Neural-network predictions for known or invented materials.

Within ML-r2SCAN+rVV10, AgIn₅Se₈(001) (P-42m)/MgAl₂O₄(110) (Fd-3m) (remark: this method failed a lab check) is found to have a work of separation of 0.56 J/m².
Within ML-r2SCAN+rVV10, Pnma BaCl2(001) on Fm-3m Au(111), fit 2 (remark: this method failed a lab check) is found to have a work of separation of 0.54 J/m².
BaO₂(001) (I4/mmm)/SrMg₂As₂(0001) (P-3m1) was studied in ML-r2SCAN+rVV10 (remark: this method failed a lab check), where its work of separation equals 0.83 J/m².
Within ML-r2SCAN+rVV10, Au(110) (Fm-3m)/ZnGeAs₂(100) (I-42d) (remark: this method failed a lab check) is found to have a work of separation of 1.62 J/m².
Within ML-r2SCAN+rVV10, Ba₂ZrO₄(110) (I4/mmm)/W(110) (Pm-3n) (remark: this method failed a lab check) is found to have a work of separation of 2.23 J/m².
Co₂MnSi(111) (Fm-3m)/Bi₂O₃(010) (P2₁/c) was studied in ML-r2SCAN+rVV10 (remark: this method failed a lab check), where its work of separation equals 1.95 J/m².
BaTiO₃(11-20) (R3m)/MoSe₂(0001) (P6₃/mmc) was studied in ML-r2SCAN+rVV10 (remark: this method failed a lab check), where its work of separation equals 0.34 J/m².
P4/mmm TiAlN2(001) [rock salt (100)] on 4H SiC(10-10) was studied in ML-r2SCAN+rVV10 (remark: this method failed a lab check), where its work of separation equals 2.77 J/m².
Ta₂N(10-10) (P-31m)/La₂SiO₅(010) (P2₁/c) was studied in ML-r2SCAN+rVV10 (remark: this method failed a lab check), where its work of separation equals 1.78 J/m².
InGaAs₂(112) (P-4m2) [zincblende (110)]/ZnAl₂S₄(111) (Fd-3m) was studied in ML-r2SCAN+rVV10 (remark: this method failed a lab check), where its work of separation equals 0.89 J/m².
Ca(111) (Fm-3m)/NbN(100) (Fm-3m) was studied in ML-r2SCAN+rVV10 (remark: this method failed a lab check), where its work of separation equals 1.63 J/m².
TaSi₂(10-10) (P6₄22)/TaMoN(001) (P4/nmm) was studied in ML-r2SCAN+rVV10 (remark: this method failed a lab check), where its work of separation equals 2.62 J/m².
AuI(001) (P4₂/ncm)/Ge(111) (Fd-3m) was studied in ML-r2SCAN+rVV10 (remark: this method failed a lab check), where its work of separation equals 0.38 J/m².
Within ML-r2SCAN+rVV10, Pt₂Si(112) (I4/mmm)/TiO₂(100) (P4₂/mnm) (remark: this method failed a lab check) is found to have a work of separation of 0.73 J/m².
TaMoN(001) (P4/nmm)/LaBO₃(011) (Pnma) was studied in ML-r2SCAN+rVV10 (remark: this method failed a lab check), where its work of separation equals 0.91 J/m².
Within ML-r2SCAN+rVV10, I4/m Ba2CaWO6(110) on Pnma Sr3SiO(100) (remark: this method failed a lab check) is found to have a work of separation of 1.44 J/m².
Within ML-r2SCAN+rVV10, Nb₃Ge(100) (Pm-3n)/NiTiO₃(10-11) (R-3) (remark: this method failed a lab check) is found to have a work of separation of 2.70 J/m².
MgF₂(100) (P4₂/mnm)/BaZrN₂(001) (P4/nmm) was studied in ML-r2SCAN+rVV10 (remark: this method failed a lab check), where its work of separation equals 0.28 J/m².
Within ML-r2SCAN+rVV10, Pt(111) (Fm-3m)/TiS₃(001) (P2₁/m) (remark: this method failed a lab check) is found to have a work of separation of 1.27 J/m².
NiGe(101) (Pnma)/Cu₂O(111) (Pn-3m) was studied in ML-r2SCAN+rVV10 (remark: this method failed a lab check), where its work of separation equals 2.02 J/m².
R-3m Pt2Te3(0001) on Pbcn BiVO4(010) was studied in ML-r2SCAN+rVV10 (remark: this method failed a lab check), where its work of separation equals 0.33 J/m².
Within ML-r2SCAN+rVV10, P-6m2 ZrTe(10-11) on I-42d CuGaTe2(110) (remark: this method failed a lab check) is found to have a work of separation of 1.63 J/m².
Within ML-r2SCAN+rVV10, Gd₂O₃(110) (Ia-3)/TaB₂(0001) (P6/mmm) (remark: this method failed a lab check) is found to have a work of separation of 2.05 J/m².
CrB₄(100) (Pnnm)/CuSe₂(010) (Pnnm) was studied in ML-r2SCAN+rVV10 (remark: this method failed a lab check), where its work of separation equals 3.09 J/m².